ML-DFT (r2SCAN) gives Ga$_{2}$Rh$_{4}$FeSc [P4/mmm] (remark: without LO-TO splitting) a highest zone-center phonon frequency of 278 cm⁻¹.

ML-DFT (r2SCAN) predicts that TbSiSbSO$_{4}$ [I4/mmm] (remark: without LO-TO splitting) has a highest zone-center phonon frequency of 969 cm⁻¹.

an ML model of a learned potential predicts that amorphous Ta36Mg33Se31 oxynitride with 33% N has a density of 5.61 g/cm³.

ML-r2SCAN+rVV10 predicts that a dilute Al solute in P [R-3m] has a heat of solution from its element of 0.09 eV.

ML-DFT (r2SCAN) predicts that Pt in Rh at 400 K has a free energy of segregation to grain boundaries of -0.23 eV.

ML-DFT (r2SCAN) gives V$_{7}$PW$_{8}$O$_{44}$ [C2] (remark: without LO-TO splitting) a highest zone-center phonon frequency of 1156 cm⁻¹.

ML-DFT (r2SCAN) predicts that the B–V exchange defect in Pd$_{15}$VB$_{8}$ [Pm$\bar{3}$m] (charge: 0) has an energy to exchange two nearby atoms of 2.15 eV.

ML-DFT (r2SCAN) predicts that RhMn$_{3}$Ti$_{4}$ [Pmmm] has a bulk modulus of 127 GPa.

ML-DFT (r2SCAN) predicts that CdMg$_{5}$As$_{2}$O$_{9}$ [P$\bar{1}$] has a mean electron effective mass of 0.93 electron masses.

ML-DFT (r2SCAN) gives ZrGa$_{2}$/InP(110) an interface energy of 0.63 J/m².

ML-DFT (r2SCAN) predicts that YCo$_{3}$O$_{6}$ [Pnma] has a bulk modulus of 232 GPa.

ML-r2SCAN+rVV10 gives Na$_{0.96}$Ga$_{0.04}$O$_{0.54}$ glass (remark: a learned potential made the glass) a density of 2.95 g/cm³.

ML-r2SCAN+rVV10 with HSE06 band edges predicts that WS$_{2}$(0001) (P6$_{3}$/mmc) grown on CaP(10$\bar{1}$0) (P$\bar{6}$2m) has a valence offset (film less substrate) of -0.80 eV.

ML-DFT (r2SCAN) gives the (001) surface of SrPt2S3 [P41212] a surface energy of 0.83 J/m².

an ML model of a dielectric-dependent hybrid with spin–orbit coupling predicts that the CaSn$_{0.5}$Zr$_{0.5}$O$_{3}$/Ba$_{0.5}$Sr$_{0.5}$Sn$_{0.75}$Ge$_{0.25}$O$_{3}$ heterojunction (substrate: KTaO$_{3}$(001)) (remark: this method failed a lab check) has an electron barrier from the first layer into the second of -3.14 eV.

ML-DFT (r2SCAN) predicts that Te$_{0.51}$Sr$_{0.26}$Y$_{0.23}$O$_{1.625}$ glass (remark: a learned potential made the glass) has a formation energy of -2.29 eV/atom.